Approximate values: calculated results with some random noise added.

The approximate r2SCAN meta-GGA value of the transition level above valence band (+1/0) for Mg on Ge's site in α-quartz GeO2 (P3121) (remark: the host may rearrange around Mg_Ge(0); the host may rearrange around Mg_Ge(+1)) is about 0.7 eV.
Note on the lithium–tin complex (Li_i–Sn_Hf) in monoclinic HfO2 (P21/c): binding energy (positive if they attract) (Sn_Hf(0) + Li_i(+1) → Sn_Hf–Li_i(+1)) with approximate PBE0 is about 0.1 eV.
Q: What is the approximate HSE06 hybrid DFT binding energy (positive if they attract) (Zn_Ga(-1) + Ga_i(+3) → Zn_Ga–Ga_i(+2)) for Zn on Ga's site next to interstitial Ga in wurtzite GaN (P63mc) (remark: Zn_Ga–Ga_i(+2) has rearranged away from the named sites)? A: about 3.47 eV.
For ferroelectric orthorhombic HfO2 (110) on a Sc2O3 (110) substrate, the approximate r2SCAN+rVV10 work of separation is about 3.5 J/m².
Question: For the Si0.5Ge0.5/Si(111) heterojunction with Cu incorporated interstitially at the interface (1.95×10¹⁴ cm⁻²) (remark: another sort of site lies lower; the alloy is an ordered stand-in), what is the segregation energy (from the interior of Si0.5Ge0.5) in approximate r2SCAN meta-GGA? Answer: about -0.31 eV.
What does approximate r2SCAN meta-GGA give for the migration barrier (within the (0 0 1) plane) of bromine diffusing interstitially in hexagonal SiC (P63mc, 4H, charge state -1)? 0.45 eV.
Result for the tin–magnesium complex (SnHf–MgHf) in baddeleyite-type HfO2, approximate HSE06 hybrid DFT level, binding energy (positive if they attract) (between neutral defects): 0.22 eV.
Note that the approximate r2SCAN meta-GGA activation energy of diffusion for V_W-mediated Re_W diffusion in cubic W (Im-3m, bcc) (remark: The final single points moved r2SCAN's barrier by +0.27 eV, so it depends on the k-points, or on which electronic state a run finds) is 5.47 eV.
